At the ML-DFT-r2SCAN level, MgCu2Zr2 (Pmmn, no. 59) shows an imaginary part of the interband dielectric function at 5 eV of 7.5.
At the ML-DFT-r2SCAN level, CaAg4Au4 (I4/mmm) shows an imaginary part of the interband dielectric function at 5 eV of 4.9.